# ML estimates for known or invented materials (not first-principles results)

ML-r²SCAN run on LuB2 on Si(001) finished: interfacial energy = 1.4 J/m2
ML-r²SCAN run on YBiAl2O6 (#31), neutral Al vacancy defect, Al-rich conditions finished: E_f = 11.2 eV